Properties predicted by machine learning for materials that may not exist (not calculations)

At the ML-DFT (r2SCAN) level, Y₃LaSb₄O₁₆ [No. 21] shows a clamped-ion dielectric permittivity ε(∞) of 3.88.
At the ML-hybrid DFT (HSE06) level, Fe3Cl8·2H2O [P-1] shows a clamped-ion dielectric permittivity ε(∞) of 3.29.
According to ML-DFT (r2SCAN), CdZn₂F₆ (cadmium zinc fluoride) [No. 62] has a clamped-ion dielectric permittivity ε(∞) of 2.54.
According to ML-hybrid DFT (HSE06), V₁₀Si₃O₁₆ [No. 166] has a clamped-ion dielectric permittivity ε(∞) of 4.61.
At the ML-hybrid DFT (HSE06) level, C₁₀H₂₀Cl₃NbO₂ [No. 2] shows a clamped-ion dielectric permittivity ε(∞) of 2.73.
According to ML-r²SCAN+U and HSE06, Cr₂SrP₂O₈ [No. 14] has a clamped-ion dielectric permittivity ε(∞) of 2.83.
According to ML-r²SCANh, CaAlIO6 [P-31c] has a clamped-ion dielectric permittivity ε(∞) of 3.08.
At the ML-r²SCAN and HSE06 level, Rb₃CdZn₂F₉ (rubidium cadmium zinc fluoride) [No. 164] shows a clamped-ion dielectric permittivity ε(∞) of 2.29.